Estimates, from a fitted model

ML-estimated forbidden gap [electronvolts]
Cu₂GeSe₂.₁₂S₀.₈₈ | 1.13
Ag₁.₁Hg₆Sn₅.₉S₁₆ | 1.60
Ca3Bi6EuSe13 [P21/m] | 0.68
ScCuTe2 | 0.54
Ba₃GeSb₂Te₈ | 0.44
LiAs₂.₉Sb₀.₁F₁₀ | 5.74
In₂Ga(PS₄)₃ | 3.22
Ga1.21In0.79Se3 | 2.20
Hf₀.₇₃In₀.₂₇O₂ | 5.01
Br₆Sn₂Hg₂Se | 2.30
Mn0.7Hg0.3Na2SiTe4 | 1.45
Pr2.7Eu0.3Co5O12 | 1.11
Sm₄S₃O₄ | 2.61
Ba₂Al₂Se₅ [P3̄m1, No. 164] | 3.23
SrAg₂SiSe₄ | 1.60
MnGe₂Se₄S | 1.99
AlAs₀.₄Sb₀.₆ | 1.65
SnHfTe₃ | 0.27
K₀.₈₅LuCu₀.₁₅S₂ | 2.71
ScAgSe₂ | 1.35
Cs₂SnBr₀.₃₇Cl₅.₆₃ | 4.31
Cs₅Ti₆AgO₂₇ [P31c, No. 159] | 2.37
BaCa₅S₆ | 4.13
RbY₂Ag₃Te₅ | 1.29